Estimated by a model fitted to DFT

1. fluorite-type calcium difluoride (space group Fm-3m, #225), Vac_Ca-mediated Be_Ca diffusion, charge state -2: estimated r2SCAN meta-GGA migration barrier 1.43 eV
2. α-Al2O3 (space group R-3c), Re on Al's site next to interstitial Fe: estimated HSE06 hybrid DFT pairing energy for Fermi energy at the conduction band edge (energy released on pairing) 1.36 eV
3. tetragonal zirconium oxide (space group P42/nmc, #137), Vac_Zr-mediated Sb_Zr diffusion, charge state -3: ML-estimated r2SCAN meta-GGA migration barrier 3.18 eV
4. wurtzite gallium mononitride, As incorporated on the Ga sublattice complexed with Ge incorporated on the Ga sublattice: ML-HSE06 hybrid DFT pairing energy for (As_Ga-Ge_Ga)^3+ formed from As_Ga^2+ + Ge_Ga^+ (energy released on pairing) -0.94 eV
5. ZB gallium monoarsenide, Ge incorporated on the Ga sublattice complexed with an As vacancy defect: surrogate HSE06 hybrid DFT (remark: shallow levels aren't counted) transition level ε(-/0) measured from the VBM 1.12 eV
6. α-quartz SiO2 (space group P3221), Be on Si's site next to Ga on Si's site: ML-estimated HSE06 hybrid DFT (remark: shallow levels aren't counted) transition level ε(2-/-) measured from the VBM 3.21 eV
7. Y2O3 (space group Ia-3), B migration by the interstitial mechanism, bixbyite, charge +3: ML-estimated HSE06 hybrid DFT migration barrier 2.09 eV
8. diamond cubic Si (space group Fd-3m), P on Si's site next to interstitial Mn: surrogate HSE06 hybrid DFT (remark: shallow levels aren't counted) transition level ε(0/+) measured from the VBM 0.87 eV
9. diamond-cubic germanium, substitutional Bi complexed with substitutional Zn: surrogate HSE06 hybrid DFT pairing energy for (Bi_Ge-Zn_Ge)^- formed from Bi_Ge^+ + Zn_Ge^2- (energy released on pairing) 0.8 eV
10. tetragonal strontium titanium oxide (space group I4/mcm, #140), O vacancy defect complexed with N at an interstitial site: ML-predicted HSE06 hybrid DFT pairing energy for neutral defects (energy released on pairing) 1.91 eV
11. 2H-molybdenum(IV) sulfide (space group P63/mmc, #194), Ba incorporated on the Mo sublattice complexed with a Mo vacancy defect: ML-predicted HSE06 hybrid DFT pairing energy for (Ba_Mo-Vac_Mo)^2- formed from Ba_Mo^- + Vac_Mo^- (energy released on pairing) 2.26 eV
12. C54 titanium disilicide (space group Fddd, #70), Vac_Si-mediated Mn_Si diffusion: ML-predicted r2SCAN meta-GGA migration barrier 1.19 eV
13. HfSiO4 (space group I41/amd), P on Si's site next to Zn on Si's site: estimated HSE06 hybrid DFT (remark: shallow levels aren't counted) transition level ε(+/2+) measured from the VBM 0.25 eV
14. wurtzite aluminium nitride (space group P63mc, #186), Sn incorporated on the Al sublattice complexed with vanadium at an interstitial site: ML-predicted HSE06 hybrid DFT pairing energy for Fermi energy at the valence band edge (energy released on pairing) -1.57 eV
15. monoclinic ordered Hf0.5Zr0.5O2 (space group Pc, #7), Ca incorporated on the Zr sublattice complexed with Na incorporated on the Zr sublattice, ordered mixed crystal: ML-predicted HSE06 hybrid DFT pairing energy for (Ca_Zr-Na_Zr)^5- formed from Ca_Zr^2- + Na_Zr^3- (energy released on pairing) -0.83 eV
16. zincblende zinc(II) sulfide (space group F-43m, #216), Ca incorporated on the Zn sublattice complexed with H at an interstitial site: estimated HSE06 hybrid DFT pairing energy for Fermi energy at mid-gap (energy released on pairing) 0.36 eV
17. InGaZnO4 (space group P2/m), Mn on Ga's site next to Sr on Zn's site, an ordered alloy: estimated HSE06 hybrid DFT (remark: shallow levels aren't counted) transition level ε(0/+) measured from the VBM 1.21 eV
18. cubic boron monoarsenide (space group F-43m, #216), In incorporated on the B sublattice complexed with Sr incorporated on the B sublattice: ML-predicted HSE06 hybrid DFT (remark: shallow levels aren't counted) transition level ε(0/+) measured from the VBM 0.62 eV
19. cubic magnesium monoxide (space group Fm-3m, #225), F incorporated on the O sublattice complexed with Mn at an interstitial site: ML-HSE06 hybrid DFT (remark: shallow levels aren't counted) transition level ε(3+/4+) measured from the VBM 1.22 eV
20. zincblende Si0.5Ge0.5, P incorporated on the Si sublattice complexed with Mn at an interstitial site, ordered mixed crystal: surrogate HSE06 hybrid DFT pairing energy for neutral defects (energy released on pairing) 0.4 eV
21. zincblende indium monophosphide, Cd incorporated on the In sublattice complexed with Na incorporated on the In sublattice: surrogate HSE06 hybrid DFT pairing energy for (Cd_In-Na_In)^0 formed from Cd_In^- + Na_In^0 + h⁺ (energy released on pairing) 0.46 eV
22. β-Ga2O3 (space group C2/m), B on Ga's site next to N on O's site: surrogate HSE06 hybrid DFT pairing energy for (B_Ga-N_O)^+ formed from B_Ga^0 + N_O^+ (energy released on pairing) 0.51 eV
23. monoclinic HfO2 (space group P21/c), Ag on Hf's site next to N on O's site: ML-estimated HSE06 hybrid DFT pairing energy for (Ag_Hf-N_O)^4- formed from Ag_Hf^3- + N_O^- (energy released on pairing) -0.73 eV
24. bixbyite scandium(III) oxide, Mn incorporated on the Sc sublattice complexed with Sr incorporated on the Sc sublattice: estimated HSE06 hybrid DFT (remark: shallow levels aren't counted) transition level ε(-/0) measured from the VBM 2.07 eV
25. rhombohedral lanthanum aluminum oxide (space group R-3c, #167), Mn_i diffusion, charge state 0: ML-estimated r2SCAN meta-GGA migration barrier 1.24 eV
26. rutile germanium oxide, As incorporated on the O sublattice complexed with Ti incorporated on the Ge sublattice: estimated HSE06 hybrid DFT pairing energy for neutral defects (energy released on pairing) -0.08 eV
27. C (space group Fd-3m), B on C's site next to interstitial Ni: ML-predicted HSE06 hybrid DFT (remark: shallow levels aren't counted) transition level ε(0/+) measured from the VBM 0.24 eV
28. 4H-SiC (space group P63mc), interstitial Fe next to interstitial Mn: surrogate HSE06 hybrid DFT pairing energy for (Fe_i-Mn_i)^3+ formed from Fe_i^+ + Mn_i^2+ (energy released on pairing) -0.28 eV
29. anatase titanium(IV) oxide (space group I41/amd, #141), Mg incorporated on the Ti sublattice complexed with Ni at an interstitial site: ML-predicted HSE06 hybrid DFT (remark: shallow levels aren't counted) transition level ε(0/2+) measured from the VBM 0.98 eV
30. bromellite (beryllium monoxide), Mg incorporated on the Be sublattice complexed with F at an interstitial site: ML-predicted HSE06 hybrid DFT (remark: shallow levels aren't counted) transition level ε(-/0) measured from the VBM 2.27 eV
31. orthorhombic disilicon dinitride oxide (space group Cmc21, #36), Vac_N-mediated I_N diffusion, charge state -1: ML-predicted HSE06 hybrid DFT migration barrier 4.87 eV
32. h-BN (space group P63/mmc), F on N's site next to a vacancy of B: estimated HSE06 hybrid DFT pairing energy for (F_N-Vac_B)^2- formed from F_N^0 + Vac_B^2- (energy released on pairing) 4.92 eV